Estimates, from a fitted model

For each compound: ML-estimated longitudinal sound speed [km/s]; ML-estimated shear modulus [GPa]; ML-estimated thermal conductivity κ [W/(m K)]; ML-estimated bulk modulus [GPa]
Mn2Ge0.49Sn0.2Ga0.3Bi0.01 4.9, 57, 6.2, 85
TbHf$_{3}$Cl$_{15}$ 2.8, 9.2, 0.9, 16.4
Sm$_{1.12}$Co$_{0.931}$Ni$_{0.049}$Sb$_{0.9}$ 4.2, 44.6, 1.7, 92
Cr2SnN 5.2, 60, 13, 134
Er$_{3}$SiN 4.9, 72, 12, 105
NdAs2Si2 5.2, 48.1, 9, 78
Al$_{2}$GePbSe$_{6}$ 3.1, 16.5, 0.71, 31.7
AgAsO 3.6, 17.8, 1.1, 57